Formula  Theory  Remark  Conduction offset (film less substrate) [eV]
lorándite TlAsS2(001)/hexagonal ZnO(11-20) heterointerface  ML-r2SCAN+rVV10 with HSE06 band edges  -  0.70
Fm-3m LiCl(100) on R-3m Bi2GeTe4(0001)  ML-r2SCAN+rVV10 with HSE06 band edges  -  4.70
tetragonal AgLaOS(001)/SiC(110) (F-43m) heterointerface  ML-r2SCAN+rVV10 with HSE06 band edges  -  0.72
orthorhombic Gd3NbO7(010)/monoclinic ScNbO4(010) heterointerface  ML-r2SCAN+rVV10 with HSE06 band edges  4f levels left out  0.37
cubic CdS(110)/orthorhombic Ag2SO4(011) heterointerface  ML-r2SCAN+rVV10 with HSE06 band edges  -  -0.61
tetragonal BaZrN2(001)/rhombohedral Ba3Nb2O8(0001) heterointerface  ML-r2SCAN+rVV10 with HSE06 band edges  -  -0.73
Pnma YF3(101) on Fd-3m Si(110), fit 4  ML-r2SCAN+rVV10 with HSE06 band edges  -  2.85
cubic SrF2(111)/orthorhombic BaTiO3(100) heterointerface  ML-r2SCAN+rVV10 with HSE06 band edges  -  2.95
R-3m NaInSe2(10-11) on I4/mmm Ba2HfS4(001)  ML-r2SCAN+rVV10 with HSE06 band edges  -  0.15
P-3m1 MgCl2(0001) on P4/nmm CaHBr(001)  ML-r2SCAN+rVV10 with HSE06 band edges  -  0.39
SnSe(100) (Pnma)/hexagonal KSnAs(10-10) heterointerface  ML-r2SCAN+rVV10 with HSE06 band edges  -  -0.91
Ia-3 Y2O3(110) on F-43m CdTe(110)  ML-r2SCAN+rVV10 with HSE06 band edges  -  2.52